Surrogate-model predictions

estimated HSE06 gives the Ta_Ga substitutional defect directly beside the Y-on-Ga substitution in wurtzite GaN (remark: shallow levels aren't counted) a E(+1/0) − E_VBM of 2.96 eV.
surrogate HSE06 gives the La_Ga substitutional defect directly beside one Zr atom in place of a host Ga atom in monoclinic Ga2O3 (remark: shallow levels aren't counted) a E(+2/+1) − E_VBM of 0.32 eV.